Machine-learning estimates for real and hypothetical materials (not simulated directly)

Task: estimate the ML-r2SCAN+rVV10 shifted to the HSE06 gap result for K4I3Cl in Cmmm.
Answer: estimated absorption onset energy minus bandgap 0.067 eV

Q: What does ML-r2SCAN+rVV10 shifted to the HSE06 gap give for monoclinic GdSiTe$_3$ in P2$_1$/c?
A: The estimated absorption onset energy minus bandgap is 0.169 eV.

Q: What does ML-r2SCAN shifted to the HSE06 gap+SOC give for cubic Hf$_3$SnO$_4$F$_6$ in Fm$\bar{3}$m?
A: The estimated absorption onset energy minus bandgap is 0.632 eV.

Q: What does ML-r2SCAN+U+rVV10 shifted to the HSE06 gap give for triclinic FeInH$_4$P$_4$O$_{14}$ in P$\bar{1}$?
A: The estimated absorption onset energy minus bandgap is 0.111 eV.

Q: What does ML-r2SCAN+U shifted to the HSE06 gap give for monoclinic Co$_2$K$_3$SbO$_6$ in C2/m?
A: The estimated absorption onset energy minus bandgap is 0.776 eV.

Task: estimate the ML-r2SCAN shifted to the HSE06 gap+SOC result for trigonal Rb$_2$NaI$_3$ in P$\bar{3}$m1.
Answer: estimated absorption onset energy minus bandgap 0.037 eV

Q: What does ML-r2SCAN shifted to the HSE06 gap give for RbSbF4 in I41md?
A: The estimated absorption onset energy minus bandgap is 0.125 eV.

Q: What does ML-r2SCAN+U+rVV10 shifted to the HSE06 gap give for monoclinic CdTlCsBr$_4$ in P2$_1$/m?
A: The estimated absorption onset energy minus bandgap is 0.133 eV.

Q: What does ML-r2SCAN+rVV10 shifted to the HSE06 gap give for monoclinic La$_2$F$_7$ in P2$_1$/m?
A: The estimated absorption onset energy minus bandgap is 0.029 eV.

Task: estimate the ML-r2SCAN+U+rVV10 shifted to the HSE06 gap result for monoclinic Zr$_5$NaCl$_{12}$ in C2/m.
Answer: estimated absorption onset energy minus bandgap 0.108 eV

Task: estimate the ML-r2SCAN+U shifted to the HSE06 gap result for monoclinic CrHg$_3$O$_2$F$_6$ in C2/m.
Answer: estimated absorption onset energy minus bandgap 0.196 eV

Q: What does ML-r2SCAN+rVV10 shifted to the HSE06 gap give for CaSc2Te4 in Pnma?
A: The estimated absorption onset energy minus bandgap is 0.587 eV.